Estimates for ideal, clean interfaces

lithium(111) covered by niobium-germanium(111) / surrogate r2SCAN+rVV10 / work of separation: 2.05 J m-2